Surrogate-model predictions

At the ML-estimated HSE06 level, As on Hf's site next to Mo on Hf's site in HfO2 in Pca21 shows a pair binding energy (energy cost of separating the pair) for As_Hf^- + Mo_Hf^0 → (As_Hf-Mo_Hf)^- of 0.17 eV.

At the surrogate HSE06 level, the As-Li pair (As_Ge–Li_i) in diamond-cubic germanium in Fd-3m shows a pair binding energy (energy cost of separating the pair) for n-type limit, EF = Ec of 0.05 eV.

According to ML-predicted HSE06, the Lu-vacancy pair (Lu_Si–Vac_O) in alpha-quartz silicon dioxide in P3221 has a pair binding energy (energy cost of separating the pair) for Lu_Si^- + Vac_O^0 → (Lu_Si-Vac_O)^- of 0.7 eV.

At the ML-estimated HSE06 level, the O-Ta pair (O_Se–Ta_W) in 2H-tungsten diselenide shows a pair binding energy (energy cost of separating the pair) for n-type limit, EF = Ec of 0.27 eV.